At the ML-r2SCAN meta-GGA level, a-Al-Si-Y-O (cation ratio Al:Si:Y = 46:32:22) (remark: a learned potential made the glass) shows a formation energy per atom of -3.22 eV per atom.
At the ML-r2SCAN+rVV10 with HSE06 band edges level, monolayer MoSe2 on a Mo(100) electrode (remark: this method failed a lab check) shows a Schottky barrier Φn of 0.75 eV.
At the ML-HSE06+SOC level, Si/Ge0.9375Sn0.0625 on Si(001) (remark: this method failed a lab check) shows a band offset VBM(Si) − VBM(Ge0.9375Sn0.0625) of -1.20 eV.
At the ML-r2SCAN+U level, triclinic La12OCl34 (P-1) shows a predicted band gap Eg of 4.31 eV.
According to ML-r2SCAN+rVV10, Ag(111) on NaF(110) (rock salt structure) (remark: this method failed a lab check) has an ideal work of separation (W_sep) of 0.48 J/m2.
At the ML-r2SCAN with hybrid band edges level, the amorphous Zr0.6Si0.4O1.71N0.19/SiGe interface (remark: a learned potential made the glass; this method failed a lab check) shows a conduction band offset (Zr0.6Si0.4O1.71N0.19 relative to SiGe) of 1.81 eV.
At the ML-r2SCAN+rVV10 level, tetragonal Ga4InCoSe8 (P-42m) shows an electron band mass of 0.49 m_e.
According to ML-r2SCAN meta-GGA, monoclinic ordered Ca0.2Sr0.8O (C2/m) (remark: without LO-TO splitting) has a top zone-centre optical mode of 439 cm-1.
According to ML-r2SCAN+rVV10, monoclinic GaInZnTe4 (P2_1/c) has a K0 of 30.3 GPa.
According to ML-r2SCAN meta-GGA, Ho and C on each other's sites in trigonal Ho2O2CN2 (P-3m1) (charge: 0) has a site-exchange energy for two neighboring atoms of 5.99 eV.
At the ML-r2SCAN meta-GGA level, the Al(Tc) alloy at 800 K shows an intergranular segregation free energy of -0.27 eV.
According to ML-r2SCAN meta-GGA, monoclinic PtCa2Si (P2_1/m) has a K0 of 57 GPa.
At the ML-HSE06 hybrid DFT level, the (001) facet of monoclinic calcium metavanadate (P2_1/c) (from the bulk band edges) shows an ionisation energy of 8.59 eV.
According to ML-DD-RSH-CAM, the Si(Zn) defect in rhombohedral ordered Cd0.2Zn0.8Se (R3m) (remark: further charges may be stable) has a (+1/0) thermodynamic transition level above the valence band edge of 2.14 eV.
According to ML-r2SCAN+rVV10, the (331) surface of Mn2AgSnMoSe8 (F-43m) has a WF of 5.25 eV.
At the ML-r2SCAN with HSE06's shift level, a-Si-Ti-Ta-O (cation ratio Si:Ti:Ta = 51:45:4) (remark: a learned potential made the glass; this method failed a lab check) shows a predicted E_Tauc of 4.54 eV.
At the ML-r2SCAN+rVV10 level, trigonal BeScAsS (P3m1) shows an electron band mass of 0.56 m_e.
At the ML-HSE06+SOC level, an InxGa1−xP (x = 0.5)/AlAs heterostructure (substrate: GaAs(110)) (remark: this method failed a lab check) shows a band offset CBM(AlAs) − CBM(In0.5Ga0.5P) of -0.06 eV.
According to ML-HSE06+SOC, an InP/In0.375Al0.0625Ga0.5625P heterostructure (substrate: GaAs(001)) (remark: this method failed a lab check) has a band offset CBM(In0.375Al0.0625Ga0.5625P) − CBM(InP) of 0.43 eV.
At the ML-r2SCAN+rVV10 level, Mg4PSe3 (Cmmm) shows a shear modulus μ of 40.4 GPa.
According to ML-r2SCAN+rVV10, Cmcm NbB(010) deposited on Fm-3m LiCl(100) (remark: this method failed a lab check) has a separation work of 0.74 J/m2.
According to ML-r2SCAN with HSE06 band edges, the O(F) defect in rhombohedral ordered Ga0.5Al0.5F3 (R-3) (remark: further charges may be stable) has a (0/-1) thermodynamic transition level above the valence band edge of 5.04 eV.
According to ML-r2SCAN meta-GGA, the (21-30) surface of YbHf3RhO4 (P-6) has an E_surf of 1.43 J/m2.
At the ML model of the study of adsorption in HSE06 (starting from r2SCAN's structures) level, the (001) facet of tetragonal Nb4Ti15C5N13 (I4/mmm) shows an O adsorption energy (HSE06) of 0.22 eV.